Estimated by a model fitted to DFT

[ML-predicted HSE06] germanium, nearest-neighbor pair of a N_i interstitial and bismuth at a germanium site: binding energy (positive if they attract) (Bi_Ge(+1) + N_i(0) → Bi_Ge–N_i(+1)) = 0.35 eV
[ML-estimated HSE06] zinc-blende InP (F-43m), Ta at an In site next to a Be interstitial: binding energy (positive if they attract) (Ta_In(0) + Be_i(0) → Ta_In–Be_i(0)) = 0.58 eV
[ML-predicted HSE06] zinc-blende GaAs, nearest-neighbour pair of Ge on the Ga sublattice and the In_Ga substitutional defect: stabilization energy of the pair in Ge_Ga(+1) + In_Ga(0) → Ge_Ga–In_Ga(+1) = 0 eV
[surrogate HSE06] monoclinic HfO2, substitutional Ta on the Hf site and one K atom in an interstitial position on neighbouring sites: binding energy of the pair in charge state -1 = 0.47 eV
[ML-estimated HSE06] 3C-SiC (F-43m), Ca_Si-Ga_C complex: association energy for Ca_Si(+1) + Ga_C(+1) → Ca_Si–Ga_C(+2) = 2.39 eV
[ML-HSE06] cubic Y2O3 (Ia-3), Al atom occupying an Y site next to a Cl_i interstitial: charge-conserving binding energy for Al_Y(-1) + Cl_i(-1) → Al_Y–Cl_i(-2) = 0.35 eV
[ML-predicted HSE06] zinc-blende ZnSe, complex of a Ga atom occupying a Zn site and Ta replacing a Zn atom: neutral binding energy = 0.59 eV
[surrogate HSE06] orthorhombic Si2N2O, first-neighbour pair formed by the P-on-Si substitution and I at a site normally held by O: binding energy, neutral complex from neutral partners = 3.85 eV
[surrogate HSE06] wurtzite GaN, vacant N site paired with interstitial Cl: complex binding energy for total charge +1 = 1.77 eV
[ML-predicted HSE06] β-Si3N4, Mg on Si's site next to interstitial Na: energy released by the reaction Mg_Si(-2) + Na_i(+1) → Mg_Si–Na_i(-1) = 1.58 eV
[ML-predicted HSE06] silicon, Al on Si's site next to Pd on Si's site: binding energy when E_F lies at the conduction band's bottom = 0.29 eV
[surrogate HSE06] tetragonal SrTiO3 (I4/mcm), one Hf atom in place of a host Sr atom and the Fe_i defect side by side: binding energy (positive if they attract) (between neutral defects) = 0.35 eV